Predictions of a model fitted to DFT for known or invented materials (not simulated directly)

With ML-r²SCAN, we obtain for ZnAu3 in I4/mmm a bulk modulus of 143 GPa.

Calculations on KZn2Pb7O10 in P-1 with ML-r²SCAN yield a shear modulus of 12.9 GPa.